crystal  symmetry  case  method  remark  result
P-3m1 CaI2(0001) on P212121 BaGeO3(001)  -  -  ML-r2SCAN+rVV10 with HSE06 band edges  -  valence offset (film less substrate) -0.1 eV
KY2AgS4  Cmcm  neutral S vacancy, S-rich  ML-r2SCAN+rVV10  -  formation energy 2.8 eV
CuAu(101) on B-ended HfB2(0001) (aluminium diboride structure)  -  -  ML-r2SCAN+rVV10  this method failed a lab check  work of separation 3.3 J/m²
(112) Fe3Cu4Al surface  No. 123  -  an ML model of the study of adsorption in HSE06+D4 (starting from r2SCAN's structures)  -  adsorption energy of CH3 by HSE06+D4 0.4 eV
Na6LuBi3  No. 166  temperature: 300  ML-DFT-r2SCAN  -  mean lattice thermal conductivity with one isotope of each element at 300 K by the Boltzmann equation in r2SCAN 0.6 W/(m K)
amorphous 60.4SiO2–18.3P2O5–21.3ZrO2 (mol%)  -  -  ML-r2SCAN+rVV10  a learned potential made the glass  Young's modulus 63 GPa
MgIn6Sn  No. 123  -  ML-DFT-r2SCAN  -  resistivity at 300 K 15 μΩ cm
MgMnTe2  No. 115  -  ML-DFT-HSE06  -  estimated band gap 3.1 eV
LaBr3 (11-20) [P6_3/m]/Sr3Ti2O7 (001) [I4/mmm] heterojunction  -  -  ML-r2SCAN+rVV10 with HSE06 band edges  -  valence offset (film less substrate) -2.6 eV
strontium iodate  No. 15  -  ML-DFT-r2SCAN  -  formation energy -1.1 eV/atom
amorphous As14Ge3Sb4Se79  -  -  ML-r2SCAN+rVV10  a learned potential made the glass  formation energy 0.0 eV/atom
Pt on AlGaN2 (10-10)  -  -  ML-DFT-r2SCAN  -  interface energy 1.4 J/m²
ZrFePo  No. 216  -  ML-DFT-r2SCAN  without LO-TO splitting  highest zone-center phonon 227 cm-1
(112) YTh2As2PSe3 surface  No. 115  -  an ML model of the study of adsorption in HSE06+D4 (starting from r2SCAN's structures)  -  adsorption energy of H by HSE06+D4 -0.3 eV
AcPaO4  No. 166  at T = 300 K  ML-DFT-r2SCAN  -  isotopically pure lattice thermal conductivity 8 W/(m K)
Cs2TeS4  C2/c  -  ML-DFT-r2SCAN  -  formation energy -0.7 eV/atom
Mg6Al2Ag6Se9O3  C2/m  -  ML-r2SCAN and r2SCAN+rVV10  -  static dielectric constant 15
K2PdCl6 (111) [Fm-3m]/CuGaSe2 (103) [I-42d] heterojunction, lattice match 2  -  -  ML-r2SCAN+rVV10 with HSE06 band edges  -  valence offset (film less substrate) -1.4 eV
HgGa2SiAs4  No. 121  -  ML-DFT-HSE06  -  formation energy -0.2 eV/atom
amorphous Al0.63Te0.33Y0.04O0.731N0.623  -  -  ML-r2SCAN+rVV10  a learned potential made the glass  formation energy -1.8 eV/atom
Hf7SnO16  No. 1  -  ML-DFT-r2SCAN  -  electronic permittivity 4.6
film of Au (001) on TiO2-terminated SrTiO3 (001) (cubic perovskite type)  -  -  ML-r2SCAN+rVV10  this method failed a lab check  work of separation 0.9 J/m²
CaMg2Bi2 (0001) [P-3m1]/CaHI (001) [P4/nmm] heterojunction, lattice match 2  -  -  ML-r2SCAN+rVV10 with HSE06 band edges  -  valence offset (film less substrate) 3.7 eV
La6RuSe5  No. 12  -  ML-DFT-HSE06  -  estimated band gap 0.0 eV
Si5Te7  No. 12  -  ML-DFT-r2SCAN  -  plasma frequency 2.2 eV
BaZr(PO4)2  No. 147  -  ML-DFT-HSE06  -  estimated band gap 6.2 eV
ordered MgBr0.5Cl1.5  No. 166  Se replacing Br  ML-r2SCAN+rVV10 with HSE06 band edges  further charges may be stable  transition level above valence band (0/-1) 2.6 eV
PbTi3O7 (001) [P2_1/m] covered by SrMg (110) [Pm-3m]  -  -  ML-r2SCAN+rVV10  this method failed a lab check  work of separation 2.3 J/m²
Ag (111)–PdSe2 monolayer interface  -  -  ML-r2SCAN+rVV10  -  unrelaxed work of separation 1.0 J/m²
AlAg3BiPt6  No. 28  -  ML-PBEsol + spin-orbit coupling  -  resistivity at 300 K 20 μΩ cm
a-SiO2/a-HfO2 (oxide layer: 75% V + 25% B)  -  -  ML-DFT-r2SCAN  a learned potential made the glass; this method failed a lab check; the HfO2 is largely crystalline  threshold shift -0.21 V
VZn3CuPt14Au3  P4/mmm  -  ML-DFT-r2SCAN  -  estimated band gap 0.0 eV